{"compound": "BiIrSe", "space_group": "P213", "system": "F on Se's site", "method": "ML-r2SCAN with HSE06 band edges", "remark": "further charges may be stable", "(+/0) donor level below the conduction band [eV]": 0.06}
{"compound": "CrAlAu₄", "space_group": "Immm", "method": "ML-r²SCAN", "transverse contraction ratio": 0.386}